Output of a DFT surrogate for real and hypothetical materials (not first-principles results)

[ML-r²SCAN+rVV10 with HSE06 band edges] Rb2SnCl6(110)/TaBO4(100) heterointerface, coincidence cell 2: band offset VBM(Rb2SnCl6) − VBM(TaBO4) = 0.2 eV
[ML-r²SCAN] NbPdAl2 (space group P4/mmm): ħω_p = 4.7 eV
[ML-r²SCAN] monoclinic Fe2 Ga4 Ni8 Pt3 Zn2 (space group Pm, #6): elastic shear modulus = 61 GPa
[ML-r²SCAN+rVV10] Ir(001) bonded to CrB-structured TaB(111) (remark: this method failed a lab check): W_sep = 5.8 J/m²
[ML-r²SCAN+rVV10 with HSE06 band edges] monoclinic Hf1 O3 Pb1 (space group P21/m, #11), Sn atom occupying a Pb lattice site (SnPb) (remark: further charges may be stable): acceptor ionization energy (-/0) = 3.0 eV
[ML-r²SCAN, quasi-harmonic to first order] rhombohedral B2O3 (boron oxide) (space group R-3c, #167): α_V/3 at 300 K (r2SCAN) = 8 ×10⁻⁶ K⁻¹
[ML-r²SCAN+rVV10] hexagonal AlSe (aluminum monoselenide) (space group P63/mmc, #194), (11-20) slab: valence band maximum below the vacuum level = 5.6 eV
[ML-r²SCAN] hexagonal Mg (magnesium) (space group P63/mmc, #194), isolated Zn impurity: enthalpy of solution from the pure element = 0.0 eV
[ML-r²SCAN+rVV10] trigonal Cd1 Cl6 Cs1 In1 (space group P312, #149): hole effective mass m_p* = 11 m_0
[ML-r²SCAN+D3] amorphous GeSiTeSe (atomic ratio Ge:Si:Te:Se = 15:7:24:54) (remark: a learned potential made the glass): form. energy = -0.1 eV/atom
[ML-r²SCAN+rVV10] film of Zr(10-11) on BaSrTi2O6(110) [perovskite (100)], coincidence cell 2 (remark: this method failed a lab check): W_sep = 3.2 J/m²
[ML-r²SCAN] CdSiAsP (space group Cc), (111) surface, from the bulk band edges: valence band maximum below the vacuum level = 5.2 eV